Estimates for ideal, clean interfaces

When Pm3̄m YPt₃ (111) on Pnma Ca₂SiO₄ (010) is calculated with surrogate r2SCAN+rVV10 (remark: this method failed a lab check: work of separation), the work of separation (WoS) is 1.42 J/m². When a TiN (001)/tungsten carbide-structured MoC (101̄0) stack is calculated with surrogate r2SCAN+rVV10 (remark: this method has passed no lab check, and failed one on pairs that react), the interfacial cleavage energy is 2.3 J/m². When Cu3Au(111) on MoN(0001) (δ-MoN structure) is calculated with surrogate r2SCAN+rVV10 (remark: this method has passed no lab check, and failed one on pairs that react), the interfacial cleavage energy is 2.25 J/m². When Pnma LaAsTe (100) on P6₃mc ZnO (101̄0) is calculated with surrogate r2SCAN+rVV10, the work of separation (WoS) is 1.16 J/m². When Fm3̄m Pd (100) on Pnma MoGe₂ (101) is calculated with surrogate r2SCAN+rVV10, the work of separation (WoS) is 3.87 J/m². We ran surrogate r2SCAN+rVV10 on P6₃/mmc ZrNi₃ (101̄0) on R3̄m MgCN₂ (011̄2) (remark: this method failed a lab check: work of separation) and found that its work of separation (WoS) is 1.16 J/m². We ran surrogate r2SCAN+rVV10 on F-43m ScNiSb(110) on Fm-3m Rb2S(110) and found that its work of separation (WoS) is 0.99 J/m². When P6₄22 TaSi₂ (0001) on Fd3̄m ZrMo₂ (111) is calculated with surrogate r2SCAN+rVV10, the work of separation (WoS) is 5.05 J/m². When Im3̄m Ta (100) on F4̄3m BAs (110) is calculated with surrogate r2SCAN+rVV10 (remark: this method failed a lab check: work of separation), the work of separation (WoS) is 3.16 J/m². We ran surrogate r2SCAN+rVV10 on a Ti (0001)/CuAl2-structured Mo₂B (101) stack (remark: this method has passed no lab check, and failed one on pairs that react) and found that its interfacial cleavage energy is 5.17 J/m². We ran surrogate r2SCAN+rVV10 on I4/mmm Y₂BiO₂ (101) on P4/mmm TiAl (110) and found that its work of separation (WoS) is 1.47 J/m². We ran surrogate r2SCAN+rVV10 on P6/mmm CoSn (101̄0) on P3̄m1 Ag₂BaS₂ (101̄1) (remark: this method failed a lab check: work of separation) and found that its work of separation (WoS) is 1.17 J/m². When P6₃/mmc Re (101̄0) on P3̄m1 SrMg₂Sb₂ (101̄1) is calculated with surrogate r2SCAN+rVV10 (remark: this method failed a lab check: work of separation), the work of separation (WoS) is 1.67 J/m². When Pm3̄n Nb₃Pt (111) on R3̄m KYS₂ (0001) is calculated with surrogate r2SCAN+rVV10 (remark: this method failed a lab check: work of separation), the work of separation (WoS) is 0.45 J/m². When P6̄m2 ZrTe (112̄0) on Pnma NiSi (011) is calculated with surrogate r2SCAN+rVV10, the work of separation (WoS) is 1.92 J/m². When I4/mmm VNi₃ (112) on R3̄m Ca₂AsI (0001) is calculated with surrogate r2SCAN+rVV10 (remark: this method failed a lab check: work of separation), the work of separation (WoS) is 0.66 J/m².